Calculated results with some random noise added

| formula | symmetry | case | theory | remark | transition level (0/2-) above Ev [eV] |
|---|---|---|---|---|---|
| monoclinic HfO2 | P21/c | Ba on Hf's site next to Ti on Hf's site | approximate HSE06 hybrid DFT | the host may rearrange around Ba_Hf–Ti_Hf(0) | 2.13 |